# Output of a DFT surrogate for real and hypothetical materials (not simulated directly)

Calculations on monoclinic GaAlTeSe<sub>2</sub> (space group Cc) with ML-HSE06 yield an estimated VBM–CBM gap of 2.15 eV.

With ML-HSE06, we obtain for orthorhombic Y<sub>6</sub>Pb<sub>2</sub>ScS<sub>3</sub> (space group Pmc2<sub>1</sub>) an estimated VBM–CBM gap of 0.00 eV.

With ML-HSEsol, we obtain for triclinic Rb<sub>4</sub>CrIn<sub>6</sub>Sb<sub>2</sub>S<sub>12</sub> (space group P-1) an estimated VBM–CBM gap of 1.80 eV.

With ML-HSE06, we obtain for orthorhombic BaScMn<sub>4</sub>P<sub>8</sub> (space group Fddd) an estimated VBM–CBM gap of 0.00 eV.

With ML-DD-r2SCANH with spin-orbit coupling, we obtain for monoclinic KBa<sub>6</sub>HgP<sub>29</sub> (space group P2<sub>1</sub>/m) an estimated VBM–CBM gap of 2.28 eV.

With ML-HSE06, we obtain for tetragonal Re<sub>3</sub>P<sub>12</sub>Rh (space group P4/mmm) an estimated VBM–CBM gap of 0.00 eV.

Calculations on Cs4K2Mn3Cu3Se12 (space group Fddd) with ML-HSE06 yield an estimated VBM–CBM gap of 0.00 eV.

With ML-HSE06, we obtain for triclinic Cd<sub>2</sub>FeAg<sub>2</sub>AsI<sub>5</sub> (space group P1) an estimated VBM–CBM gap of 2.12 eV.

With ML-HSE06, we obtain for tetragonal CrNi<sub>5</sub>Si (space group P4/mmm) an estimated VBM–CBM gap of 0.00 eV.

Calculations on SrEu4V2ZnSe4O4 (space group P-1) with ML-HSE06 yield an estimated VBM–CBM gap of 1.18 eV.

With ML-HSE06, we obtain for orthorhombic Ba<sub>3</sub>SrP<sub>2</sub>N<sub>6</sub> (space group Ccce) an estimated VBM–CBM gap of 2.52 eV.

Calculations on monoclinic SrCaGaO<sub>4</sub> (space group P2<sub>1</sub>/m) with ML-HSE06 yield an estimated VBM–CBM gap of 2.50 eV.

Calculations on orthorhombic Ba<sub>2</sub>Sr<sub>2</sub>W<sub>3</sub>S<sub>7</sub> (space group P2<sub>1</sub>2<sub>1</sub>2<sub>1</sub>) with ML-DD-r2SCANH with spin-orbit coupling yield an estimated VBM–CBM gap of 1.83 eV.

With an ML model of an optimally tuned hybrid with spin-orbit coupling, we obtain for Hg4SeSO2 (space group C2/c) an estimated VBM–CBM gap of 1.15 eV.

Calculations on As3BClNaO15Sc2 (space group P6_3/m, hexagonal) with ML-HSE06 yield an estimated VBM–CBM gap of 5.75 eV.

With ML-DD-r2SCANH with spin-orbit coupling, we obtain for LiTlPbO4 (space group Imma) an estimated VBM–CBM gap of 2.50 eV.